Machine-learning estimates for real and hypothetical materials.

ML-r2SCAN run on Hg3BeTe4 (I-42m), (001) surface finished: surface energy = 0.19 J/m²
ML-r2SCAN run on amorphous SiO2/HfO2 with an oxide layer of 50% La and 50% Th (remark: a learned potential made the glass; this method failed a lab check; the HfO2 is largely crystalline) finished: threshold shift = -0.515 V
ML-HSE06 run on Ca2YWO6 (P1) finished: electronic permittivity = 4.09
ML-r2SCAN run on BaYCuO₃ (Cmcm, #63) finished: hole mass = 3.6 m_e
ML-PBEsol run on Ti₆Si₂C (P-62m, #189), (10-10) slab finished: work function = 4.12 eV
ML-r2SCAN+rVV10 run on K2TeSe3 (P213) finished: predicted band gap = 2.13 eV
ML-r2SCAN run on CrRhB₄ (Pmmn, #59) finished: bulk modulus = 279 GPa
ML-RPBE run on Fe₂Al (I4/mcm, #140), (110) slab finished: work function = 4.08 eV